Compound, Functional, Remark, Conduction-band offset (second layer minus the first layer) [eV]
"Al0.625Ga0.375As0.0625Sb0.9375/InAs heterojunction, strained to In0.75Al0.25As (001)", ML-HSE06 + SOC, this method failed a lab check, -1.26